Surrogate-model predictions

Crystal & Symmetry & System & Theory & Result \\
\hline
SiO2 & P3221 & vanadium migration by the interstitial mechanism, α-quartz, charge +3 & ML-DFT (r2SCAN) & migration barrier 0.59 eV \\
In2O3 & Ia-3 & migration of interstitial Mn, bixbyite, charge +1 & estimated r2SCAN & energy barrier for diffusion (excluding formation) 0.85 eV \\
NiSi2 & Fm-3m & vacancy-mediated Na diffusion, fluorite-type, on Ni's site, paired with a vacancy of Ni & ML-predicted r2SCAN & long-range migration barrier 3.38 eV \\
zinc-blende BAs & - & interstitial Si atoms with charge 0 & estimated r2SCAN & migration barrier 1.15 eV \\